At the ML-r2SCAN with HSE06's shift level, amorphous Co33P30Li19Si18 oxide (remark: a learned potential made the glass; this method failed a lab check) shows an estimated optical band gap E_g from the Tauc plot of 4.6 eV. According to ML-r2SCAN with HSE06's shift, non-crystalline Ti0.64Mg0.19Ta0.17O1.895 (remark: a learned potential made the glass; this method failed a lab check) has an estimated optical band gap E_g from the Tauc plot of 4.2 eV. At the ML-r2SCAN with HSE06's shift level, non-crystalline Hf0.62W0.24Al0.07In0.07O2.17 (remark: a learned potential made the glass; this method failed a lab check) shows an estimated optical band gap E_g from the Tauc plot of 4.2 eV. At the ML-r2SCAN with HSE06's shift level, amorphous Si57B33Hf10 oxynitride with 64% N (remark: a learned potential made the glass; this method failed a lab check) shows an estimated optical band gap E_g from the Tauc plot of 4.1 eV. At the ML-r2SCAN with HSE06's shift level, amorphous Sc51Si49 oxynitride with 14% N (remark: a learned potential made the glass; this method failed a lab check) shows an estimated optical band gap E_g from the Tauc plot of 4.9 eV. At the ML-r2SCAN with HSE06's shift level, amorphous Zr67Hf27Ta6 oxide (remark: a learned potential made the glass; this method failed a lab check) shows an estimated optical band gap E_g from the Tauc plot of 5.0 eV. At the ML-r2SCAN with HSE06's shift level, non-crystalline Mg0.61Si0.23In0.16O1.31 (remark: a learned potential made the glass; this method failed a lab check) shows an estimated optical band gap E_g from the Tauc plot of 4.0 eV. At the ML-r2SCAN with HSE06's shift level, non-crystalline B0.96Ba0.04O1.48 (remark: a learned potential made the glass; this method failed a lab check) shows an estimated optical band gap E_g from the Tauc plot of 7.7 eV. According to ML-r2SCAN with HSE06's shift, non-crystalline Si0.28As0.17Se0.55 (remark: a learned potential made the glass; this method failed a lab check) has an estimated optical band gap E_g from the Tauc plot of 2.2 eV. At the ML-r2SCAN with HSE06's shift level, non-crystalline As0.29Sb0.16Se0.55 (remark: a learned potential made the glass; this method failed a lab check) shows an estimated optical band gap E_g from the Tauc plot of 1.4 eV. According to ML-r2SCAN with HSE06's shift, non-crystalline hafnium strontium aluminum oxynitride (Sr/(Hf+Sr+Al) = 0.23, Al/(Hf+Sr+Al) = 0.1, N/(N+O) = 0.07) (remark: a learned potential made the glass; this method failed a lab check) has an estimated optical band gap E_g from the Tauc plot of 4.6 eV. At the ML-r2SCAN with HSE06's shift level, non-crystalline Si0.6Ca0.34P0.06O1.69 (remark: a learned potential made the glass; this method failed a lab check) shows an estimated optical band gap E_g from the Tauc plot of 6.7 eV.